{"compound": "SrCo3Pt4F24", "space_group": "C2/m", "method": "ML-r2SCAN meta-GGA", "clamped-ion dielectric permittivity ε(∞)": 3.16}
{"compound": "AgInAs2O7", "space_group": "Amm2", "method": "ML-HSE06 hybrid DFT", "clamped-ion dielectric permittivity ε(∞)": 3.16}
{"compound": "Mg2TaReO6", "space_group": "R3", "method": "ML-r2SCAN+U and HSE06", "clamped-ion dielectric permittivity ε(∞)": 5.42}
{"compound": "RaTe3O7", "space_group": "P21/c", "method": "ML-HSE06 hybrid DFT", "clamped-ion dielectric permittivity ε(∞)": 3.89}
{"compound": "K5La3Ti6Fe2O22", "space_group": "P21", "method": "ML-r2SCAN meta-GGA", "clamped-ion dielectric permittivity ε(∞)": 5.09}
{"compound": "SrAl2S4", "space_group": "P4/nbm", "method": "ML-HSE06 hybrid DFT", "clamped-ion dielectric permittivity ε(∞)": 4.18}
{"compound": "RbInW2O8", "space_group": "P-3m1", "method": "ML-r2SCAN meta-GGA", "high-frequency dielectric constant ε_∞ (r2SCAN)": 2.75}
{"compound": "SrCdW4O14", "space_group": "Cmc21", "method": "ML-r2SCAN meta-GGA", "high-frequency dielectric constant ε_∞ (r2SCAN)": 5.01}